Estimates for ideal, clean interfaces

We ran ML-r2SCAN+rVV10 on orthorhombic FeB(210) covered by fcc Cu(100) and found that its work of separation W_sep is 3 J/m².

We ran ML-r2SCAN+rVV10 on rutile IrO2(110) covered by tetragonal Fe2B(001) and found that its work of separation W_sep is 3.4 J/m².